# Approximate values from a learned model for possibly hypothetical materials

crystal & space group & theory & energy difference between the first and second conduction bands [eV] \\
\hline
Pb₂ZnO₂Cl₂ & C2/m, monoclinic & ML-r²SCAN+rVV10 & 0.87 \\
Ba₂InPaO₆ & Fm3̄m, cubic & ML-r2SCAN meta-GGA & 0.20 \\
Ba₂Sr₂As₃HF₂₄ & P1̄, triclinic & ML-r2SCAN meta-GGA & 0.52 \\
UB₁₂H₁₂ & P31c, trigonal & ML-r2SCAN meta-GGA & 0.02 \\
C₁₆H₁₅Cl₂BrO₂S & P1̄, triclinic & ML-r²SCAN+rVV10 & 0.05 \\
P₈H₂Br₄O₂ & C2/c, monoclinic & ML-r²SCAN+rVV10 & 0.02 \\
Pb₅Sb₁₇O₂₃(PO₄)₅ & Cm, monoclinic & ML-r2SCAN meta-GGA & 0.31 \\
BaSrLaBiO₆ & P1̄, triclinic & ML-r²SCAN+rVV10 & 0.30 \\
Na₃AsO₂S₂ & Imm2, orthorhombic & ML-r²SCAN+rVV10 & 1.60 \\
Tb₂V₃As₃O₁₈ & Cmm2, orthorhombic & ML-r2SCAN meta-GGA & 0.03 \\
Ta2Te2O11 & R-3 & ML-r2SCAN meta-GGA & 0.53 \\
LiYCd₂Te₄ & P3̄m1, trigonal & ML-r²SCAN+rVV10 & 0.17 \\
C₁₅H₁₅Br₃O₃S & P1̄, triclinic & ML-r²SCAN+rVV10 & 0.05 \\
C₉H₁₀N₃O₉Sm & P1̄, triclinic & ML-r²SCAN+rVV10 & 0.07 \\
CsLiLa₂O₄ & Cmcm, orthorhombic & ML-r2SCAN meta-GGA & 0.10 \\
Ba₃ZnAg₂Se₂F₆ & Pm, monoclinic & ML-r2SCAN meta-GGA & 1.11 \\
Sc3BSe6 & Cmc21 & ML-r2SCAN meta-GGA & 0.06 \\
C8H6BrCl3O & P-1 & ML-r²SCAN+rVV10 & 0.06 \\
K2ZnP2O7 & P42/mnm & ML-r2SCAN meta-GGA & 0.79 \\
SrZnSb₂O₇ & P2₁/c, monoclinic & ML-r2SCAN meta-GGA & 1.63 \\
Ca₃AcSb₂N & Immm, orthorhombic & ML-r²SCAN+rVV10 & 0.81 \\
Fr2KLi3Tb2Cl12 & P1 & ML-r²SCAN+rVV10 & 0.08 \\
CsKTiSe₃ & C2/m, monoclinic & ML-r²SCAN+rVV10 & 0.22 \\
Na₆CaBr₂Cl₆ & Fm3̄m, cubic & ML-r2SCAN meta-GGA & 1.00 \\